Q: What does ML-DFT (r2SCAN) give for ZnPd2Ti (I4/mmm, tetragonal)?
A: The bulk modulus is 174 GPa.